Machine-learning estimates, not calculations

monoclinic HfO2, nearest-neighbour pair of interstitial H and substitutional Sn on the Hf site; ML-estimated HSE06 (remark: shallow levels aren't counted); E(+1/-1) − E_VBM 3.9 eV
alpha-alumina (R-3c), vanadium at an interstitial site complexed with a substitutional germanium impurity at the aluminum site; surrogate hybrid DFT (HSE06) (remark: shallow levels aren't counted); acceptor ionization energy (0/1-) 6.52 eV